Estimated by a model fitted to DFT

germanium, Sb–Co complex (Sb_Ge–Co_i) by estimated HSE -> binding energy E_b (positive means attraction) for neutral pair from neutral constituents -0.15 eV
zinc-blende GaAs in F-43m, Nb on Ga's site next to Ta on Ga's site by estimated HSE (remark: shallow levels aren't counted) -> (2+/+) double donor level above the valence band 0.61 eV
4H-silicon carbide in P6_3mc, Fe–C complex (Fe_Si–C_i) by surrogate HSE -> binding energy E_b (positive means attraction) for (Fe_Si–C_i) (q = 0) from Fe_Si (q = -1) + C_i (q = +1) 2.31 eV
fluorite-type calcium fluoride, Sn diffusing interstitially, net charge +4 by surrogate HSE -> migration barrier 2.75 eV
rhombohedral lanthanum aluminate in R-3c, C–Ga complex (C_La–Ga_Al) by ML-predicted HSE -> binding energy E_b (positive means attraction) for neutral pair from neutral constituents 0.16 eV
aluminum arsenide, N–vacancy complex (N_As–Vac_Al) by ML-HSE (remark: shallow levels aren't counted) -> (0/-) acceptor level above the valence band 0.46 eV
cuprite (cuprous oxide), complex formed by Cu on the O site and interstitial vanadium by ML-estimated HSE -> binding energy E_b (positive means attraction) for (Cu_O–vanadium_i) (q = +2) from Cu_O (q = +1) + vanadium_i (q = +1) 0.71 eV
beta-silicon nitride, C–Te complex (C_Si–Te_N) by surrogate HSE -> binding energy E_b (positive means attraction) for neutral pair from neutral constituents 3.67 eV
orthorhombic hafnium oxide in Pca2_1, Ti–Fe complex (Ti_Hf–Fe_i) by ML-estimated HSE (remark: shallow levels aren't counted) -> (-/2-) double acceptor level above the valence band 5.07 eV
wurtzite beryllium oxide, B–Ta complex (B_Be–Ta_Be) by ML-estimated HSE (remark: shallow levels aren't counted) -> (3-/4-) transition level above the valence band 8.73 eV
zinc-blende SiGe in F-43m, In–vacancy complex (In_Si–Vac_Si), ordered arrangement of the alloy atoms by estimated HSE (remark: shallow levels aren't counted) -> (2-/3-) triple acceptor level below the conduction band 0.04 eV
copper, diffusion of Cu-site Cl via Cu vacancies by surrogate r²SCAN -> migration barrier 0.74 eV
cubic Y2O3 in Ia-3, Li on Y's site next to Zn on Y's site by ML-predicted HSE -> binding energy E_b (positive means attraction) for (Li_Y–Zn_Y) (q = -3) from Li_Y (q = -2) + Zn_Y (q = -1) -0.21 eV
aluminum nitride, Li–Na complex (Li_Al–Na_i) by estimated HSE -> binding energy E_b (positive means attraction) for neutral pair from neutral constituents 5.84 eV
β-Ga2O3 in C2/m, interstitial K next to interstitial N by ML-HSE -> binding energy E_b (positive means attraction) for neutral pair from neutral constituents 2.23 eV
sapphire (alumina), Hf–Se complex (Hf_Al–Se_O) by estimated HSE (remark: shallow levels aren't counted) -> (-/2-) double acceptor level above the valence band 7.91 eV
c-indium oxide, C–La complex (C_O–La_In) by surrogate HSE (remark: shallow levels aren't counted) -> (6+/4+) transition level below the conduction band 1.15 eV
bixbyite scandium oxide, diffusion of Sc-site Re via Sc vacancies, net charge -4 by ML-predicted HSE -> migration barrier 2.89 eV
alpha-quartz germanium dioxide, Al–Mg complex (Al_Ge–Mg_Ge) by estimated HSE (remark: shallow levels aren't counted) -> (0/-) acceptor level below the conduction band 3.45 eV
gallium nitride, C–Sr complex (C_N–Sr_Ga) by estimated HSE -> binding energy E_b (positive means attraction) for neutral pair from neutral constituents 0.84 eV
monoclinic IGZO in P2/m, F–Sc complex (F_O–Sc_Ga), ordered arrangement of the alloy atoms by surrogate HSE -> binding energy E_b (positive means attraction) for neutral pair from neutral constituents 0.14 eV
rhombohedral lithium tantalate, Na diffusing interstitially, singly positive by ML-predicted HSE -> migration barrier 1.41 eV
alpha-quartz silica, vacancy–H complex (Vac_O–H_i) by ML-predicted HSE (remark: shallow levels aren't counted) -> (3+/+) transition level above the valence band 1.3 eV
hexagonal La2O3 in P-3m1, Ge on La's site next to interstitial Ni by ML-estimated HSE (remark: shallow levels aren't counted) -> (-/3-) transition level above the valence band 4.29 eV